Estimated by a model fitted to DFT

| Compound | Theory | Remark | Ideal work of separation [J/m2] |
|---|---|---|---|
| Re(0001) on TiSi2(111) (C49 structure) | ML-predicted r2SCAN+rVV10 | this method has passed no lab check, and failed one on pairs that react | 3.97 |
| WN(101̄2) deposited on AlAs(110) | ML-predicted r2SCAN+rVV10 | this method failed a lab check: work of separation | 2.46 |
| Pd(100) deposited on MgTe₂(100) | ML-predicted r2SCAN+rVV10 | this method failed a lab check: work of separation | 2.08 |
| Ca(111)/B-type pentoxide-structured Nb₂O₅(100) interface | ML-predicted r2SCAN+rVV10 | this method failed a lab check: a work of adhesion's change between two substrates | 2.28 |
| Pt₂Si(101) deposited on BaSiO₃(001) | ML-predicted r2SCAN+rVV10 | this method failed a lab check: work of separation | 0.74 |
| CaTi₂O₄(001) deposited on K₂PtCl₆(100) | ML-predicted r2SCAN+rVV10 | this method failed a lab check: work of separation | 1.68 |
| TiO₂(100) [P4₂/mnm] deposited on MgTe(101̄0) | ML-predicted r2SCAN+rVV10 | - | 0.46 |
| RhTe(101̄0) deposited on KMgF₃(100) | ML-predicted r2SCAN+rVV10 | this method failed a lab check: work of separation | 0.22 |
| R-3c LaAlO3(10-14) on Pna21 ZnGeN2(010) | ML-predicted r2SCAN+rVV10 | - | 1.69 |
| Ga(010) on KCl(001) (rock salt structure) | ML-predicted r2SCAN+rVV10 | this method failed a lab check: a work of adhesion's change between two substrates | 0.27 |
| Ca(111)/rock salt-structured ZrC(001) interface | ML-predicted r2SCAN+rVV10 | this method has passed no lab check, and failed one on pairs that react | 1.69 |
| Ru(0001)/β-YF3-structured YF₃(111) interface | ML-predicted r2SCAN+rVV10 | this method failed a lab check: a work of adhesion's change between two substrates | 0.71 |
| Ti₃O(0001) deposited on LaGa₂(0001) | ML-predicted r2SCAN+rVV10 | - | 3.45 |
| YRh₂(111) deposited on Ta₂N(0001) | ML-predicted r2SCAN+rVV10 | - | 4.19 |
| RuO₂(100) deposited on NaI(100) | ML-predicted r2SCAN+rVV10 | this method failed a lab check: work of separation | 0.61 |
| Ba₂NF(011̄2) deposited on ThO₂(111) | ML-predicted r2SCAN+rVV10 | - | 0.34 |